Surrogate-model predictions

ML-predicted HSE gives the As–F complex (As_Al–F_i) in alpha-Al2O3 a pair binding energy for As_Al^2- + F_i^- -> (As_Al-F_i)^3- (energy released on pairing) of -0.23 eV.